These calculated values have been blurred a little, so none is exact

Calculations on C on the Al sublattice and substitutional Ga on the Al site on neighbouring sites in alpha-Al2O3 (R-3c) with approximate HSE06 (remark: C_Al–Ga_Al(-4) has rearranged away from the named sites; the host may rearrange around C_Al–Ga_Al(-4); C_Al–Ga_Al(-4) may not be converged; the host may rearrange around C_Al(-3)) yield a binding energy associated with C_Al(-3) + Ga_Al(-1) → C_Al–Ga_Al(-4) of 2.02 eV.